Machine-learning estimates, not calculations

estimated hybrid DFT (HSE06) run on hafnon (HfSiO₄), C-Cl pair (Cᵢ–Clᵢ) finished: Eb for Cᵢ (q = 0) + Clᵢ (q = -1) → (Cᵢ–Clᵢ) (q = -1) (energy cost of separating the pair) = 1.57 eV
ML-estimated hybrid DFT (HSE06) run on zinc-blende SiGe in F-43m, B on Ge's site next to interstitial Si, an ordered alloy finished: Eb for B_Ge (q = -1) + Siᵢ (q = +2) → (B_Ge–Siᵢ) (q = +1) (energy cost of separating the pair) = 1.28 eV
surrogate hybrid DFT (HSE06) run on monoclinic ZrO2 in P21/c, Ag on Zr's site next to Na on Zr's site (remark: shallow levels aren't counted) finished: (−/2−) double acceptor level above the valence band = 1.03 eV
ML-predicted hybrid DFT (HSE06) run on α-quartz SiO₂ in No. 154, N-Cu pair (N_O–Cuᵢ) finished: Eb for N_O (q = -1) + Cuᵢ (q = +1) → (N_O–Cuᵢ) (q = 0) (energy cost of separating the pair) = 2.01 eV
estimated hybrid DFT (HSE06) run on ZrSiO4 in I41/amd, Y on Zr's site next to interstitial Ni (remark: shallow levels aren't counted) finished: (+/0) donor level below the conduction band = 3.56 eV
surrogate hybrid DFT (HSE06) run on HfO2 in Pca21, Mo on Hf's site next to Sc on Hf's site (remark: shallow levels aren't counted) finished: (−/2−) double acceptor level above the valence band = 4.69 eV
surrogate DFT (r2SCAN) run on Ge, Brᵢ migration, charge state -1 finished: migration barrier = 1.17 eV
ML-predicted hybrid DFT (HSE06) run on 4H-SiC, Ti-H pair (Ti_C–Hᵢ) finished: Eb for Ti_C (q = 0) + Hᵢ (q = -1) → (Ti_C–Hᵢ) (q = -1) (energy cost of separating the pair) = 0.73 eV
ML-estimated hybrid DFT (HSE06) run on ordered Hf₀.₅Zr₀.₅O₂ in No. 7, P-H pair (P_Zr–Hᵢ), an ordered alloy (remark: shallow levels aren't counted) finished: (2+/0) transition level above the valence band = 3.41 eV
ML-estimated hybrid DFT (HSE06) run on InP, As-As pair (As_In–As_In) finished: Eb for As_In (q = 0) + As_In (q = +1) → (As_In–As_In) (q = +1) (energy cost of separating the pair) = 0.36 eV
ML-estimated hybrid DFT (HSE06) run on sinoite (Si₂N₂O), Al-As pair (Al_Si–As_N) finished: Eb for Al_Si (q = -1) + As_N (q = +1) → (Al_Si–As_N) (q = 0) (energy cost of separating the pair) = 1.13 eV
ML-estimated hybrid DFT (HSE06) run on GaN, vacancy-O pair (V_Ga–Oᵢ) finished: Eb for V_Ga (q = -1) + Oᵢ (q = 0) → (V_Ga–Oᵢ) (q = -1) (energy cost of separating the pair) = 2.2 eV
estimated DFT (r2SCAN) run on ZnO, vacancy-mediated Ge diffusion on the Zn sublattice, charge state -2 finished: migration barrier = 1.36 eV
surrogate DFT (r2SCAN) run on bulk 2H-WSe₂, Teᵢ migration, charge state +2 finished: migration barrier = 1.32 eV
ML-estimated DFT (r2SCAN) run on SnO2 in P42/mnm, Br migration by the interstitial mechanism, rutile, charge +1 finished: migration barrier = 0.49 eV
ML-predicted hybrid DFT (HSE06) run on β-Ga₂O₃ in No. 12, Mo-Be pair (Mo_Ga–Beᵢ) finished: Eb for Mo_Ga (q = 0) + Beᵢ (q = +2) → (Mo_Ga–Beᵢ) (q = +2) (energy cost of separating the pair) = 0.11 eV
surrogate hybrid DFT (HSE06) run on diamond (C), C-F pair (Cᵢ–Fᵢ) finished: Eb for Cᵢ (q = +1) + Fᵢ (q = -1) + h⁺ → (Cᵢ–Fᵢ) (q = +1) (energy cost of separating the pair) = 3.06 eV
ML-predicted hybrid DFT (HSE06) run on ceria (CeO₂), Cl-C pair (Cl_O–Cᵢ) (remark: shallow levels aren't counted) finished: (5+/3+) transition level above the valence band = 2.26 eV
surrogate hybrid DFT (HSE06) run on bixbyite Y₂O₃, Na-Zn pair (Na_Y–Zn_Y) finished: Eb for Na_Y (q = -2) + Zn_Y (q = 0) → (Na_Y–Zn_Y) (q = -2) (energy cost of separating the pair) = 0.43 eV
ML-estimated hybrid DFT (HSE06) run on zinc-blende GaSb in F-43m, In on Ga's site next to Te on Sb's site finished: Eb for p-type limit, EF = Ev (energy cost of separating the pair) = 0.09 eV
ML-estimated hybrid DFT (HSE06) run on ZnS in F-43m, Ta migration by the interstitial mechanism, zinc-blende, charge +2 finished: migration barrier = 1.33 eV
ML-hybrid DFT (HSE06) run on bixbyite In2O3 in Ia-3, Ca on In's site next to Zr on In's site (remark: shallow levels aren't counted) finished: (+/0) donor level above the valence band = 0.32 eV
ML-hybrid DFT (HSE06) run on AlN, Li-N pair (Li_Al–Nᵢ) (remark: shallow levels aren't counted) finished: (+/0) donor level above the valence band = 1.43 eV
ML-hybrid DFT (HSE06) run on 2H-MoS2 in P63/mmc, F on S's site next to Se on S's site finished: Eb for F_S (q = -1) + Se_S (q = 0) → (F_S–Se_S) (q = -1) (energy cost of separating the pair) = 0.11 eV